Estimates for ideal, clean interfaces

Task: estimate the ML-r2SCAN+rVV10 result for a film of HoNiSb (110) on PbTi3O7 (100).
Answer: ideal work of separation (W_sep) 1.14 J m⁻²

Q: What does ML-r2SCAN+rVV10 give for a film of tetragonal ZrO2 (001) on BiOF (001)?
A: The ideal work of separation (W_sep) is 1.33 J m⁻².